Estimated by a model fitted to DFT

{"compound": "hexagonal La2O3", "space_group": "P-3m1", "system": "C on La's site next to Cl on O's site", "method": "surrogate HSE06 hybrid DFT", "binding energy (positive if they attract) (C_La(-5) + Cl_O(+1) → C_La–Cl_O(-4)) [eV]": 2.35}
{"compound": "hexagonal GaN", "system": "Lu-Ag pair (Lu_Ga–Ag_Ga)", "method": "estimated HSE06 hybrid DFT", "binding energy (positive if they attract) (Fermi level at the conduction band's bottom) [eV]": 0.1}
{"compound": "cubic O3Y2", "space_group": "Ia-3", "system": "Co-S pair (Co_i–S_O)", "method": "ML-estimated HSE06 hybrid DFT", "binding energy (positive if they attract) (S_O(+4) + Co_i(+3) → S_O–Co_i(+7)) [eV]": -2.65}
{"compound": "α-Al2O3", "system": "Lu-Hf pair (Lu_Al–Hf_Al)", "method": "ML-HSE06 hybrid DFT", "binding energy (positive if they attract) (Hf_Al(+1) + Lu_Al(0) → Hf_Al–Lu_Al(+1)) [eV]": 0.15}
{"compound": "alpha-quartz GeO2", "system": "Cl-vacancy pair (Cl_i–V_Ge)", "method": "ML-estimated HSE06 hybrid DFT", "binding energy (positive if they attract) (between neutral defects) [eV]": 3.94}
{"compound": "zircon (O4SiZr)", "system": "Mn-La pair (Mn_Si–La_Zr)", "method": "ML-estimated HSE06 hybrid DFT", "binding energy (positive if they attract) (between neutral defects) [eV]": 1.84}
{"compound": "cubic diamond (C)", "system": "Ti-As pair (Ti_C–As_C)", "method": "ML-HSE06 hybrid DFT", "binding energy (positive if they attract) (As_C(+1) + Ti_C(+1) → As_C–Ti_C(+2)) [eV]": -0.78}
{"compound": "w-AlN", "system": "H-As pair (H_i–As_N)", "method": "surrogate HSE06 hybrid DFT", "binding energy (positive if they attract) (As_N(0) + H_i(-1) → As_N–H_i(-1)) [eV]": 0.28}
{"compound": "monoclinic HfO2", "space_group": "P21/c", "system": "As on Hf's site next to Cu on Hf's site", "method": "estimated HSE06 hybrid DFT", "binding energy (positive if they attract) (As_Hf(-1) + Cu_Hf(-3) → As_Hf–Cu_Hf(-4)) [eV]": -0.01}
{"compound": "rhombohedral LaAlO3", "space_group": "R-3c", "system": "C on La's site next to Sn on Al's site", "method": "ML-predicted HSE06 hybrid DFT", "binding energy (positive if they attract) (between neutral defects) [eV]": 2.51}
{"compound": "h-BN", "space_group": "P63/mmc", "system": "C on B's site next to In on B's site", "method": "surrogate HSE06 hybrid DFT", "binding energy (positive if they attract) (C_B(0) + In_B(-1) → C_B–In_B(-1)) [eV]": 1.14}
{"compound": "beta-Ga2O3", "system": "Mn-S pair (Mn_i–S_O)", "method": "ML-predicted HSE06 hybrid DFT", "binding energy (positive if they attract) (S_O(0) + Mn_i(0) → S_O–Mn_i(0)) [eV]": 0.01}